Formula & Space group & System & Functional & Remark & Result \\
\hline
Pm$\bar{3}$m YMg(100)/Pnma SrNbO$_3$(010) interface & - & - & ML-r2SCAN+rVV10 & this method failed a lab check & work per unit area to separate the interface into two free surfaces 2.73 J m⁻² \\
Ir$_4$Na$_3$O$_{12}$ & No. 204 & (3 1 0) slab & ML-RPBE & - & adsorption energy of CO calculated with the RPBE functional -1.62 eV \\
AgCaF$_4$ & No. 140 & - & ML-r2SCAN and HSE06 & - & optical dielectric constant 2.58 \\
Bi$_4$Ge$_8$Po$_3$Se$_5$Te$_6$ & No. 2 & - & ML-r2SCAN+rVV10 & - & effective mass of electrons 0.205 m_0 \\
Cu$_{15}$Ge$_4$ & No. 220 & - & ML-r²SCAN & - & estimated bandgap energy 0.00 eV \\
Ge$_5$SY$_8$ & No. 82 & Ge–S antisite pair, charge: 0 & ML-r²SCAN & - & formation energy of a close antisite pair 0.46 eV \\
diamond(100) covered by YCu$_5$ & - & - & ML-r2SCAN with HSE06 band edges & this method failed a lab check & φ$_{Bn}$ 4.31 eV \\
4H-SiC(000$\bar{1}$) covered by ScSe & - & - & ML-r²SCAN & - & interface energy per unit area 1.29 J m⁻² \\
GeNiO$_3$ & No. 148 & - & ML-r2SCANh & without LO-TO splitting & highest-frequency Γ mode without LO–TO splitting 712 cm^-1 \\
V2TeS & P213 & - & ML-r2SCAN, quasi-harmonic to first order & - & mean linear thermal expansion coefficient at 300 K from r2SCAN 13.1 ppm/°C \\
Ta6VMo5 & Immm & - & ML-r²SCAN & - & G 81 GPa \\
Pm$\bar{3}$m ScPt$_3$(110)/P2$_1$ HfZrO$_4$(001) [ferroelectric hafnia (100)] interface & - & - & ML-r2SCAN+rVV10 & this method failed a lab check & work per unit area to separate the interface into two free surfaces 1.96 J m⁻² \\
ZrPd3 on BP(001) & - & - & ML-r²SCAN & - & interface energy per unit area 1.36 J m⁻² \\
junction between GaAs and Hg$_{0.4375}$Zn$_{0.125}$Mg$_{0.4375}$S$_{0.75}$Te$_{0.25}$ grown on GaAs(001) & - & - & ML-HSE06 + SOC & this method failed a lab check & CBO (Hg$_{0.4375}$Zn$_{0.125}$Mg$_{0.4375}$S$_{0.75}$Te$_{0.25}$ − GaAs) -0.52 eV \\
Ba$_2$GaO$_3$ & No. 162 & Ba diffusion via vacancies, ion charge: 2, path: the easiest & ML-r2SCAN on a learned potential's paths & - & migration energy 1.18 eV \\
Pt(001) on BiOCl(001) (matlockite structure) & - & - & ML-r2SCAN+rVV10 with HSE06 band edges & - & φ$_{Bn}$ 0.32 eV \\
Co$_7$Pd$_3$ & No. 12 & - & ML-r2SCAN+rVV10 & - & E$_{form}$ 0.05 eV per atom \\
Bi3O4I & P4/mmm & - & ML-r²SCAN & without LO-TO splitting & highest-frequency Γ mode without LO–TO splitting 537 cm^-1 \\
CsAlCl$_4$ (cesium tetrachloroaluminate) & No. 62 & (0 0 1) slab, from the bulk band edges & ML-r2SCAN+U+rVV10 & - & E$_{vac}$ − E$_{VBM}$ 8.01 eV \\
C$_9$Hf$_4$Zr$_5$ & No. 139 & (1 1 0) slab & ML-GGA-PBEsol & - & surface energy γ 1.85 J m⁻² \\
MgNSc$_3$ & No. 10 & - & ML-r²SCAN & - & estimated bandgap energy 0.00 eV \\
C$_4$RhY$_3$ & No. 71 & - & ML-r²SCAN & - & E$_{form}$ -0.49 eV per atom \\
HfTe$_2$/1L WSSe (S side down) contact & - & - & ML-r2SCAN+rVV10 with HSE06 band edges & this method failed a lab check & φ$_{Bn}$ 0.84 eV \\
P21/c MoO2(10-1) on F-43m InAs(100) & - & - & ML-r2SCAN+rVV10 with HSE06 band edges & this method failed a lab check & φ$_{Bn}$ 0.02 eV \\